Approximate values: calculated results with some random noise added.

Our approximate hybrid DFT (HSE06) estimate of the energy at the In site in bulk InP relative to the main interface site for Ge substituting for Ga or In at the In₀.₅Ga₀.₅As/InP(001) interface (areal density 1.43 × 10¹⁴ cm⁻²) is 0.19 eV.
Within approximate r2SCAN (VASP, relaxed, cutoff ev: 450), the E_seg (bulk → site) for substitutional B on Si site 2 of plane 5, with 4 Si nearest neighbors, in sample 1 of an amorphous Ti₀.₅₀Si₀.₅₀ contact to Si comes to -0.55 eV.
Based on approximate HSE06 + SOC, the change in n-type Schottky barrier height for substitutional As on Si site 1 (2 Ge and 2 Si neighbors) in layer 1 of the a-Ti₀.₃₃(Si,Ge)0.67/Si₀.₅Ge₀.₅ interface (sample 2) is estimated at about -0.27 eV.
In approximate DFT (r2SCAN), the partitioning energy (bulk Ge minus bulk Si) associated with Be in place of Ge or Si at the interface of Ge on Si(110) (1.59×10¹⁴ per cm²) is -1.36 eV.
Estimated W_sep (unrelaxed) for a crystalline TiW/a-HfO₂ stack, with 4.5 O/nm² at the interface (remark: a learned potential made the glass) (approximate DFT (r2SCAN)): 3.81 J/m^2.
Question: For migration of the titanium interstitial in La₂O₃ (P3̄m1, No. 164, hexagonal, q=+4) (remark: The lowest form's or the saddle's largest moves, in the smaller cell and then in HSE06, add up to over 0.8 Å, so HSE06's value is less sure), what is the migration energy barrier Em parallel to the (0 0 1) plane in approximate hybrid DFT (HSE06)? Answer: about 0.99 eV.
We report the approximate hybrid DFT (HSE06) energy at the As site in bulk Al₀.₅Ga₀.₅As relative to the main interface site for Se substituting for As at the Al₀.₅Ga₀.₅As/GaAs(001) heterointerface (areal density 1.56 × 10¹⁴ cm⁻²) as about 0.02 eV.
If you need the segregation energy per point defect for a Σ19(331) grain boundary in Rh with N in hole 1, approximate HSE06 (Ansatz, on a learned potential's structure, coarse mesh) gives about -1.44 eV.
We consider a silicon–nitrogen defect pair (Si_Hf–N_O) in hafnon (HfSiO₄), for which the approximate hybrid DFT (HSE06) complex binding energy (positive means attraction) for N_O³⁺ + Si_Hf⁰ -> (N_O-Si_Hf)³⁺ is 3.93 eV.
If you need the 3D migration energy Em (upper bound) for migration of the sulfur interstitial in SiC (P6₃mc, No. 186, 4H, q=0), approximate DFT (r2SCAN) gives about 1.97 eV.
